Estimates, from a fitted model

Columns: ML-estimated elastic constant C33 [gigapascals]; ML-estimated melting point T_m [kelvin]; ML-estimated bulk modulus [GPa]; ML-estimated thermal conductivity [W/(m K)]
TmCd1.92In0.08 = 101 1300 66 20
YGeO3 (P63cm) = 240 2000 144 8
aluminium orthovanadate (I4_1/amd, tetragonal) = 249 1500 146 5.5
PtCaO2 = 301 1800 132 12
Co2Ti2BaO8 = 157 1700 106 2.2
Se2O5F2 = 43.0 310 15.1 2.1
sodium tetrachlorogallate = 22.1 500 12.9 1.1
Cr2Tl3I9 = 31.8 700 15.4 0.44
Hf2GaMo5 = 333 2200 205 19
Gd0.5La0.5 = 57 1300 31.6 9
Ta0.15Ti0.85B1.97 = 471 3300 256 80
SrH2O2 = 35.5 1000 31.8 8
RhAgS2 = 180 1300 87 2.9
Ag2MgO2 (P-3m1, trigonal) = 246 1400 116 7.0
SnMo = 252 1700 139 9
Eu5Si3 = 66 1500 38.9 1.6
NYO2 = 197 1500 97 4.2
PdHo2Cs2S5 = 88 1500 43.3 1.2
AgB = 226 1400 122 48
C3K = 43.7 1100 26.6 13
Ti0.8Mn0.2 = 186 1500 121 12
Co2LuGe2C (I4/mmm, tetragonal) = 263 1500 159 13
Rh2BaLa2O7 (I4/mmm, tetragonal) = 220 1900 131 2.0
Br0.95I0.05 (R-3m, rhombohedral) = 18.9 340 9.8 0.61
Zr3N0.95C0.05 (R-3c, rhombohedral) = 245 2200 139 12
La2O6Pd3 = 276 1800 140 4.2
Mg0.96Fe0.04O2H2 = 51 1000 43.1 12